Machine-learning estimates, not calculations

Task: estimate the estimated r2SCAN+rVV10 result for NbAs (001) deposited on NdCd (100).
Answer: work per unit area to separate the interface into two free surfaces 3.08 J/m^2